Estimated by a model fitted to DFT

ML-estimated r²SCAN+rVV10 run on cubic RbCl (100)/cubic Mg3NF3 (100) interface finished: interfacial work of separation = 0.39 J m⁻²
ML-estimated r²SCAN+rVV10 run on tetragonal FePt (001)/rhombohedral SmSI (0001) interface (remark: this method failed a lab check: work of separation) finished: interfacial work of separation = 0.85 J m⁻²
ML-estimated r²SCAN+rVV10 run on Ir(001) on TiO2(101) (rutile structure) (remark: this method failed a lab check: a work of adhesion's change between two substrates) finished: interfacial work of separation = 2.06 J m⁻²
ML-estimated r²SCAN+rVV10 run on cubic Ni3Ge (100)/cubic SrS (100) interface (remark: this method failed a lab check: work of separation) finished: interfacial work of separation = 1.45 J m⁻²